Approximate values: calculated results with some random noise added.

Within approximate DFT-HSE06, the binding energy (positive if they attract) (between neutral defects) for the (Ca$_{\mathrm{La}}$ + V$_{\mathrm{Al}}$) complex in rhombohedral perovskite AlLaO$_{3}$ (remark: the host may rearrange around Ca_La–v_Al(0)) comes to 1.60 eV.
According to approximate DFT-r2SCAN, the transition level above valence band (0/-1) for the (Al$_{\mathrm{Ge}}$ + Hf$_{\mathrm{Ge}}$) complex in quartz-type GeO$_{2}$ equals about 0.58 eV.
Result for the (Al$_{\mathrm{Si}}$ + S$_{\mathrm{O}}$) complex in alpha-quartz SiO$_{2}$, approximate DFT-HSE06 level, binding energy (positive if they attract) (between neutral defects): 2.4 eV.
For the solute-vacancy binding energy (positive if they attract) of vacancy-mediated In diffusion on the W sublattice in bcc W (Im$\bar{3}$m), approximate DFT-r2SCAN yields 0.85 eV.
Note that the approximate DFT-r2SCAN binding energy (positive if they attract) (v_Mo(-1) + H_i(+1) → v_Mo–H_i(0)) for the (V$_{\mathrm{Mo}}$ + H$_{\mathrm{i}}$) complex in 2H-MoS$_{2}$ (P6$_{3}$/mmc) is about 1.84 eV.
The lowest energy found relative to the nearest pair (charge -1, 4.77 Å apart) that approximate DFT-r2SCAN assigns to the (F$_{\mathrm{O}}$ + Mg$_{\mathrm{Hf}}$) complex in ZrHfO$_{4}$ (Pc, ordered alloy) is about 0.5 eV.
The short answer is that the approximate DFT-HSE06 binding energy (positive if they attract) (Zn_Al(-1) + v_O(+2) → Zn_Al–v_O(+1)) for the (Zn$_{\mathrm{Al}}$ + V$_{\mathrm{O}}$) complex in corundum (Al$_{2}$O$_{3}$) is 1.65 eV.
In this work, the upper bound on the migration barrier (in all three dimensions) for interstitial K (K$_{\mathrm{i}}$) diffusion in wurtzite AlN (P6$_{3}$mc, q = +1) (remark: r2SCAN's barrier changed by +0.34 eV from the smaller supercell to the larger, so it may not be converged in the cell's size) at the approximate DFT-r2SCAN level is 2.62 eV.
Note on interstitial Pd (Pd$_{\mathrm{i}}$) diffusion in ordered zinc-blende SiGe (F$\bar{4}$3m, q = 0): migration barrier (in all three dimensions) with approximate DFT-r2SCAN is about 0.68 eV.
Note that the approximate r2SCAN+rVV10 with HSE06 band edges hole barrier for TiW(110) [bcc (110)] on BP(110) (remark: this method failed a lab check: a barrier's change between two metals on one substrate) is 0.22 eV.
Method: approximate r2SCAN+rVV10 with HSE06 band edges; property: hole barrier; structure: NiSi$_{2}$(110) on rhombohedral LaAlO$_{3}$(10$\bar{1}$4) (remark: this method failed a lab check: a barrier's change between two metals on one substrate); value: 3.12 eV.
The work of separation that approximate r2SCAN+rVV10 assigns to Cu(001) on VC(001) (rock salt structure) is 2.60 J/m².
The lowest energy found relative to the nearest pair (charge -1, 4.47 Å apart) obtained with approximate DFT-r2SCAN for the (Ge$_{\mathrm{Zr}}$ + N$_{\mathrm{O}}$) complex in monoclinic ZrO$_{2}$ (P2$_{1}$/c) is 0.2 eV.
Next is the interface of Si on Si0.75Ge0.25(001) (remark: the alloy is an ordered stand-in), where approximate DFT-HSE06 puts the valence band offset (Si less Si0.75Ge0.25) at -0.12 eV.
